Surrogate-model predictions

1. cubic Pd3Sn (100)/monoclinic alumina (100) interface: ML-estimated r2SCAN+rVV10 (remark: this method failed a lab check: work of separation) interface separation energy 0.97 J m-2
2. rhenium (0001) on top of O-terminated PdCoO2 (0001): ML-estimated r2SCAN+rVV10 (remark: this method has passed no lab check, and failed one on pairs that react) work of interfacial separation per unit area 3.86 J m-2
3. cubic YbPd (111)/rhombohedral zinc hexafluorostannate (01-12) interface: ML-estimated r2SCAN+rVV10 (remark: this method failed a lab check: work of separation) interface separation energy 3.3 J m-2
4. hexagonal niobium diboride (10-11)/tetragonal barium hydride iodide (001) interface: ML-estimated r2SCAN+rVV10 (remark: this method failed a lab check: work of separation) interface separation energy 0.36 J m-2
5. zirconium (0001) on top of hafnium carbide (001): ML-estimated r2SCAN+rVV10 (remark: this method has passed no lab check, and failed one on pairs that react) work of interfacial separation per unit area 3.08 J m-2
6. Fm-3m Co2MnSi(111) on Fm-3m PbTe(111): ML-estimated r2SCAN+rVV10 (remark: this method failed a lab check: work of separation) interface separation energy 1.92 J m-2
7. cubic LaRh2 (111)/monoclinic hafnium triselenide (001) interface: ML-estimated r2SCAN+rVV10 (remark: this method failed a lab check: work of separation) interface separation energy 1.89 J m-2
8. Pm-3m CuAu3(110) on I-4 Zr3Te(110): ML-estimated r2SCAN+rVV10 interface separation energy 4.29 J m-2
9. trigonal lanthanum oxyselenide (0001)/orthorhombic BaCu4S3 (010) interface: ML-estimated r2SCAN+rVV10 interface separation energy 0.44 J m-2
10. Pnma BiF3(010) on P63/mmc BaAgP(10-10): ML-estimated r2SCAN+rVV10 interface separation energy 0.81 J m-2
11. P63/mmc Ru(10-11) on P63/mcm Zr5Si3(10-10): ML-estimated r2SCAN+rVV10 interface separation energy 5.22 J m-2
12. monoclinic Nb2Se3 (10-1)/cubic rubidium oxide (100) interface: ML-estimated r2SCAN+rVV10 (remark: this method failed a lab check: work of separation) interface separation energy 0.46 J m-2
13. rhombohedral PtCoO2 (0001)/orthorhombic YGe3 (001) interface: ML-estimated r2SCAN+rVV10 interface separation energy 4.52 J m-2
14. cubic iron (110)/cubic rubidium hexachloroplumbate (111) interface: ML-estimated r2SCAN+rVV10 (remark: this method failed a lab check: work of separation) interface separation energy 1.9 J m-2
15. orthorhombic LaRh (001)/orthorhombic FeAl3Si2 (001) interface: ML-estimated r2SCAN+rVV10 interface separation energy 3.23 J m-2
16. Fe(110) on NiSi2(110) (fluorite structure): ML-estimated r2SCAN+rVV10 (remark: this method has passed no lab check, and failed one on pairs that react) work of interfacial separation per unit area 3.75 J m-2
17. Cmcm TaB(111) on I41/amd ScVO4(101): ML-estimated r2SCAN+rVV10 (remark: this method failed a lab check: work of separation) interface separation energy 1.91 J m-2
18. lead (111) on top of strontium molybdate (112): ML-estimated r2SCAN+rVV10 (remark: this method failed a lab check: a work of adhesion's change between two substrates) work of interfacial separation per unit area 0.41 J m-2
19. R-3m LiPb(11-20) on P6/mmm ScB2(10-11): ML-estimated r2SCAN+rVV10 interface separation energy 1.68 J m-2
20. cubic ScRh3 (100)/monoclinic tricalcium tungstate (10-1) interface: ML-estimated r2SCAN+rVV10 (remark: this method failed a lab check: work of separation) interface separation energy 1.8 J m-2
21. cubic ZrIr3 (100)/orthorhombic FeAl3Si2 (001) interface: ML-estimated r2SCAN+rVV10 interface separation energy 5.5 J m-2
22. tetragonal strontium hydride bromide (001)/tetragonal Sr3Ti2O7 (001) interface: ML-estimated r2SCAN+rVV10 interface separation energy 0.26 J m-2
23. cubic sodium (110)/tetragonal TiGa3 (112) interface: ML-estimated r2SCAN+rVV10 interface separation energy 1.09 J m-2
24. Fd-3m MgAl2O4(111) on Ibam SiSe2(100): ML-estimated r2SCAN+rVV10 interface separation energy 0.58 J m-2
25. monoclinic tantalum trisulfide (10-2)/tetragonal tin (100) interface: ML-estimated r2SCAN+rVV10 interface separation energy 0.36 J m-2
26. hexagonal palladium monotelluride (10-10)/monoclinic Sr2Ru3O10 (100) interface: ML-estimated r2SCAN+rVV10 interface separation energy 0.73 J m-2
27. iron (110) on top of yttrium fluoride (010): ML-estimated r2SCAN+rVV10 (remark: this method failed a lab check: a work of adhesion's change between two substrates) work of interfacial separation per unit area 0.64 J m-2
28. cubic strontium titanate (100)/tetragonal zinc aluminum selenide (100) interface: ML-estimated r2SCAN+rVV10 interface separation energy 0.4 J m-2
29. palladium (001) on top of brookite-type titanium dioxide (001): ML-estimated r2SCAN+rVV10 (remark: this method failed a lab check: a work of adhesion's change between two substrates) work of interfacial separation per unit area 1.22 J m-2
30. P6/mmm YCo5(11-21) on Pnnm CuSe2(010): ML-estimated r2SCAN+rVV10 interface separation energy 2.71 J m-2
31. P63/m Si3N4(0001) on R-3m KLaO2(0001): ML-estimated r2SCAN+rVV10 interface separation energy 1.27 J m-2
32. cubic NiMnSb (100)/orthorhombic yttrium monosilicide (111) interface: ML-estimated r2SCAN+rVV10 interface separation energy 2.49 J m-2